Properties predicted by machine learning for known or invented materials

According to ML-r2SCAN, the (100) cubic CaCuGa surface (#198) has a work function of 3.27 eV. According to ML-r2SCAN, the (001) surface of Mg4NiPd9Pt5 (P-1) has a work function of 4.88 eV. At the ML-r2SCAN+rVV10 level, the (021) orthorhombic Ba2PdSe surface (#63) shows a work function of 2.25 eV. According to ML-PBEsol, the (112) tetragonal BaSrAu2 surface (#123) has a work function of 2.49 eV.